Ni<sub>3</sub>MnS<sub>4</sub> in P-43m, No. 215; ML-r2SCAN; spin polarisation P(E<sub>F</sub>) -46 %
Cd<sub>12</sub>GaSc<sub>3</sub> in P4/mmm, No. 123; ML-r2SCAN; DOS at the Fermi level 0.473 per eV per atom
Zr6MoRu in Cmmm; ML-r2SCAN; ratio of bulk modulus to shear modulus 2.58
EuHf<sub>3</sub>C<sub>2</sub>N<sub>2</sub> in R-3, No. 148; ML-r2SCAN; largest site-resolved magnetic moment 6.6 μB
LaYNi<sub>4</sub> in F-43m, No. 216; ML-r2SCAN; ΔH<sub>f</sub> (incl. SOC) -0.30 eV/atom
La<sub>4</sub>BiSe<sub>3</sub> in R-3m, No. 166; ML-r2SCAN; DOS at the Fermi level 0.519 per eV per atom
MgIn2Se4 in I-4; ML-r2SCAN+rVV10; transverse speed of sound 1.83 km/s
Nb14H10ClN3S in P-1; ML-HSE06; predicted SOC-corrected band gap 0.05 eV
P6/mmm SrPd5(10-10) on R-3c Ga2O3(0001); ML-r2SCAN+rVV10 with HSE06 band edges (remark: this method failed a lab check); Schottky barrier Φ<sub>p</sub> 3.49 eV
Zr<sub>5</sub>Mn<sub>2</sub>Co<sub>2</sub>Ge<sub>4</sub>C in P-31m, No. 162; ML-r2SCAN; ρλ figure of merit along the worst transport axis 45.3 ×10⁻¹⁶ Ω m²
C7H5Br2FO in P212121; ML-r2SCAN; non-SOC r2SCAN band gap 3.83 eV
Y<sub>8</sub>MnAg<sub>2</sub> in C2/m, No. 12; ML-r2SCAN; maximum plasma frequency 1.84 eV
LaAuRhIn<sub>3</sub> in Pmma, No. 51; ML-r2SCAN; modulus of hydrostatic compression 87 GPa
Cs<sub>2</sub>Cu<sub>2</sub>Te<sub>7</sub>Se in P2<sub>1</sub>, No. 4; ML-r2SCAN+rVV10; speed of sound (longitudinal) 2.45 km/s
CdInSbTe in R3m, No. 160; ML-r2SCAN+rVV10; lattice vibrational free energy at 600 K -237 meV per atom
HfZr2Ni3Sb4Pd in I-42m; ML-r2SCAN; largest squared electromechanical coupling factor for thickness-shear vibration 0.1 %